Rb₂NiO₂ (space group I4/mmm) by ML-hybrid DFT (HSE06) → clamped-ion dielectric permittivity ε(∞) 2.75
LaTaSn (space group Pnma) by ML-DFT (r2SCAN) → formation energy per atom -0.38 eV per atom
La₆Zn₁₆N (space group Im3̄m), Znᵢ migration, path: the easiest by ML-r2SCAN on a learned potential's paths → migration energy barrier 0.25 eV
FrPaTe3 (space group Pm-3m) by ML-r2SCAN+rVV10 → electron effective mass m* 5.4 m_e
amorphous 36.5Nb₂O₅·25.2Ta₂O₅·26.1HfO₂·12.2In₂O₃ by ML-r2SCAN with HSE06's shift (remark: a learned potential made the glass; this method failed a lab check) → estimated optical band gap E_g from the Tauc plot 4.29 eV
Hf₄Bi₂ON (space group Pm) by ML-r2SCAN, quasi-harmonic to first order → r²SCAN orientation-averaged coefficient of linear thermal expansion at 300 K 9.5 ppm/°C
SiSb₂Te₄ (2L) by ML-r2SCAN+rVV10 (remark: this method failed a lab check) → work of separation 0.329 J m⁻²
Sc₂TaIr₉ (space group P4/mmm) by ML-DFT (r2SCAN) → incompressibility 288 GPa
KSc2F7 (space group I4/mmm) by ML-DFT (r2SCAN) → G 39.0 GPa
Ta₂Mn₃Ge (space group P6₃/mmc), (202̄3) slab by ML-RPBE → adsorption energy of atomic oxygen at the GGA-RPBE level -2.01 eV
CaAgP (space group Cmcm) by ML-r2SCAN+rVV10 → formation energy per atom -0.81 eV per atom
TiAl₃ deposited on GaP(110) by ML-DFT (r2SCAN) → interface energy E_int 0.92 J m⁻²
Pb₃ZnCl₈ (space group R3̄m) by ML-r2SCAN+rVV10 → m_h 2.24 m_e
H-doped Ti at 900 K by ML-DFT (r2SCAN) → Gibbs free energy of grain boundary segregation 0.01 eV
a-SiO₂/a-HfO₂ interface with Ce–Li oxide interlayer (cation ratio 50:50) by ML-DFT (r2SCAN) (remark: a learned potential made the glass; this method failed a lab check; the HfO2 is largely crystalline) → V_th shift -0.726 V
Chevrel-phase Mo₃Te₄, (101̄1) slab by an ML model of the study of adsorption in HSE06+D4 (starting from r2SCAN's structures) → HSE06-D4 E_ad of O 0.93 eV
Be4Hg2Te3S3 (space group R3) by ML-r2SCAN+rVV10 → directionally averaged lattice thermal conductivity κ_l at 300 K for a monoisotopic composition (Peierls–Boltzmann equation, r2SCAN) 2.43 W/m-K
Mg5Al2Ga9Si10Ni6 (space group P6/mmm) by ML-DFT (r2SCAN) → formation energy per atom -0.22 eV per atom
amorphous 65SiO₂·29TiO₂·6SrO by ML-DFT (r2SCAN) (remark: a learned potential made the glass) → ΔE_form -2.99 eV per atom
Ca2Au3 (space group Immm), (150) surface by ML-DFT (r2SCAN) → E_surf 0.75 J m⁻²
crystalline OsC in contact with a-ZrO₂ by ML-DFT (r2SCAN) (remark: a learned potential made the glass; this method failed a lab check) → gate electrode EWF 4.46 eV
Mn₈V₇Cu₇Se₂O₃₄ (space group P1̄) by ML-hybrid DFT (HSE06) → clamped-ion dielectric permittivity ε(∞) 5.31
a-P₅₉Te₃₄S₇ by ML-r2SCAN+rVV10 (remark: a learned potential made the glass) → per-atom formation energy 0.15 eV per atom
WIr₃ (space group P6₃/mmc) by ML-DFT (r2SCAN) → electrical resistivity at 300 K 17.3 uOhm cm